# Values estimated by a neural network for materials that may not exist (not simulated directly)

Formula	Space group	Case	Theory	Remark	Result
BiScO3/PbHfO3 interface on SrTiO3(001)	-	-	an ML model of a dielectric-dependent hybrid+SOC	this method failed a lab check	conduction band discontinuity ΔEc (positive if higher in PbHfO3) -0.50 eV
Ir3Zn–amorphous ZrO2 interface	-	-	ML-r2SCAN meta-GGA	a learned potential made the glass	work of adhesion Wad for rigid separation 1.76 J/m2
iron-tantalum-boron glass (66 at.% Fe, 9 at.% Ta and 25 at.% B)	-	-	ML-r2SCAN meta-GGA	a learned potential made the glass; the modulus is about 15% above a fully relaxed glass's	elastic modulus 189 GPa
Sr2FeSbS5	#62	-	ML-PBEsol+U, on the structure from r²SCAN+rVV10	-	electronic contribution to the dielectric constant 7.59
Al30.4Lu9.6O60 glass	-	-	ML-r²SCAN+rVV10	a learned potential made the glass	mass density ρm 4.88 g cm⁻³
Y3Mg4In2	#12	-	ML-r2SCAN meta-GGA	-	formation energy from the elements -0.32 eV atom⁻¹
LiBaY3	#166	-	ML-r²SCAN+U	-	B0 23.0 GPa
Sb(0001) on B-ended Mo2B(001) (CuAl2 structure)	-	-	ML-r²SCAN+rVV10	this method failed a lab check	reversible work per unit area to separate the interface into two free surfaces 1.21 J/m2
La3CoCu10Si2Ir	#12	La/Co site exchange, charge: 0	ML-r2SCAN meta-GGA	-	E_f (close antisite pair) 2.82 eV
HfAlCN	#156	-	ML-r2SCAN meta-GGA	-	estimated energy band gap 1.18 eV
amorphous B90Ta10 oxide	-	-	an ML model of a learned potential	-	ρ_mass 2.88 g cm⁻³
Mg2Pt3In	#65	-	ML-r²SCAN+rVV10	-	B0 154 GPa